Surrogate-model predictions

Crystal; Symmetry; Case; Method; Remark; Result
monoclinic Ga₂O₃; -; Li interstitial complexed with an O vacancy; ML-predicted HSE06 hybrid DFT; shallow levels aren't counted; (+3/+1) level relative to the valence band maximum 2.39 eV
N2 O1 Si2; No. 36; Zn dopant on a Si site complexed with a Zn dopant on a Si site; ML-HSE06 hybrid DFT; -; pair binding energy (> 0 is attractive) for (Zn_Si–Zn_Si)′′′′ formed from Zn_Si′′ + Zn_Si′′ -2.21 eV
molybdenite (MoS₂); No. 194; Cu interstitial complexed with a F dopant on a S site; ML-predicted HSE06 hybrid DFT; shallow levels aren't counted; (+2/+1) level's depth below the conduction band minimum 1.34 eV
h-BN; -; Si dopant on a B site complexed with a Na dopant on a B site; estimated HSE06 hybrid DFT; -; pair binding energy (> 0 is attractive) for neutral pair from neutral constituents 3.29 eV
rutile SnO2; P42/mnm; Br on O's site next to F on O's site; surrogate HSE06 hybrid DFT; -; pair binding energy (> 0 is attractive) for EF at the VBM -0.59 eV
zinc-blende SiGe; -; Sn dopant on a Ge site complexed with a Be dopant on a Si site, ordered alloy; ML-estimated HSE06 hybrid DFT; -; pair binding energy (> 0 is attractive) for EF at the VBM 0.03 eV
beta-SiC; -; K interstitial complexed with a Sn dopant on a C site; ML-HSE06 hybrid DFT; shallow levels aren't counted; (+2/+1) level relative to the valence band maximum 0.25 eV
monoclinic HfO₂; -; Ti dopant on a Hf site complexed with a Ta dopant on a Hf site; ML-estimated HSE06 hybrid DFT; shallow levels aren't counted; (-2/-3) level's depth below the conduction band minimum 0.06 eV
baddeleyite (ZrO₂); -; Si dopant on an O site complexed with an Al dopant on a Zr site; ML-predicted HSE06 hybrid DFT; -; pair binding energy (> 0 is attractive) for neutral pair from neutral constituents 3.86 eV
wurtzite AlN; P63mc; Ga on Al's site next to Mn on Al's site; ML-estimated HSE06 hybrid DFT; -; pair binding energy (> 0 is attractive) for (Ga_Al–Mn_Al)′ formed from Ga_Al× + Mn_Al′ -0.04 eV
Si; -; Mn interstitial complexed with substitutional N; ML-estimated HSE06 hybrid DFT; -; pair binding energy (> 0 is attractive) for EF at midgap 1.9 eV
anatase (TiO₂); -; Ga dopant on a Ti site complexed with an As dopant on an O site; estimated HSE06 hybrid DFT; shallow levels aren't counted; (+2/+1) level relative to the valence band maximum 2.59 eV
HfZrO4; Pc; Cr migration by the interstitial mechanism, ordered ferroelectric, charge +6; ML-estimated r2SCAN meta-GGA; -; migration barrier 2.3 eV
InGaZnO4; P2/m; Zr on Zn's site next to interstitial O, an ordered alloy; estimated HSE06 hybrid DFT; -; pair binding energy (> 0 is attractive) for (Zr_Zn–Oᵢ)•• formed from Zr_Zn•• + Oᵢ× 0.28 eV
θ-Al₂O₃; -; Sr dopant on an Al site complexed with a Nb dopant on an Al site; surrogate HSE06 hybrid DFT; shallow levels aren't counted; (0/-1) level relative to the valence band maximum 4.81 eV